# Surrogate-model predictions for possibly hypothetical materials (not simulated directly)

With ML-DFT-HSE06, we obtain for O5P2 in P6/mmm, #191 a predicted electronic band gap of 6.33 eV.
Calculations on a chlorine-for-oxygen substitution (ClO) in CaO2Zn in Pna21, #33 (defect formation energy minimized over growth conditions) with ML-r2SCAN with HSE06 band edges (remark: further charges may be stable) yield a formation energy with the Fermi level at midgap of 0.16 eV.
Calculations on silicon boron lithium phosphorus oxide glass (Si0.5B0.28Li0.15P0.07O1.67) with ML-r2SCAN+rVV10 (remark: a learned potential made the glass) yield a Young's modulus of elasticity of 51.7 GPa.
With ML-DFT-r2SCAN, we obtain for ScIn(BO3)2 in R-3 a high-frequency dielectric constant ε_∞ (r2SCAN) of 3.53.
Calculations on O40Pb7PdTi16 in Amm2, #38 with ML-DFT-r2SCAN yield a static dielectric constant of 32.9.
Calculations on As6Cu10Nb5Sn2(100) in I4/m, #87 with ML-DFT-r2SCAN yield an E_vac − E_F of 4.58 eV.
Calculations on bilayer CrAg2Se4 with ML-r2SCAN+rVV10 (remark: this method failed a lab check) yield a work of separation W_sep of 0.347 J m-2.
With ML-r2SCAN with HSE06 band edges, we obtain for a germanium-for-arsenic substitution (GeAs) in As9Ca3Cs3Sn2 in P4/nmm, #129 (defect formation energy minimized over growth conditions) (remark: further charges may be stable) a formation energy with the Fermi level at midgap of 0.62 eV.